Estimates, from a fitted model

Each compound, then its ML-estimated tensile modulus [gigapascals]
SmB2W | 292
Y0.5Er0.5B2 | 339
Gd6MoO12 (gadolinium molybdenum oxide) | 170
Zr3NbTl2C2 (zirconium niobium thallium carbide) | 202
Ti2SbN5 | 213
FePd6 intermetallic | 170
Fe1.17Co0.83CuSi (iron cobalt copper silicide) | 197
Cu2Ga0.23Ge0.77Se3 | 61
Ti0.99Zr0.01C0.86N0.1 [Fm-3m, cubic] | 463
HfNbPC | 333
Bi2Mn3 intermetallic | 51
C13Zn126 [P63/mmc] | 101
Hf8Si7Ge | 244
Be2Ga intermetallic [P63/mmc, hexagonal] | 159
Tm3Ni3Sb6.58Se0.42 | 106
Ag3Sb0.0724As0.9276Se3 | 19.7
CuSn2 intermetallic | 81
Ta0.22Ti0.54V0.24B0.25C0.75 | 437
TiMn3B5 (titanium manganese boride) | 387
Ba0.42Ni4Sb5.37Sn6.63 | 113
Gd2MnTe4 (gadolinium manganese telluride) | 48.0
HfTiVCrC4 | 423
Li0.98Ag0.02FeAs (lithium silver iron arsenide) | 87
Ti3Hf2O3N2 | 303
RbSi8 (rubidium silicide) | 128
LiMn6C (lithium manganese carbide) | 182
Gd2SrY2O7 (gadolinium strontium yttrium oxide) | 171
BInMo [Cmcm, orthorhombic] | 242
GaFe3C | 242